{"compound": "glassy zirconium lanthanum tungsten scandium oxide (Zr0.55La0.2W0.18Sc0.07O2.045)", "method": "ML-r2SCAN with HSE06's shift", "remark": "a learned potential made the glass; this method failed a lab check", "estimated Tauc gap [eV]": 4.38}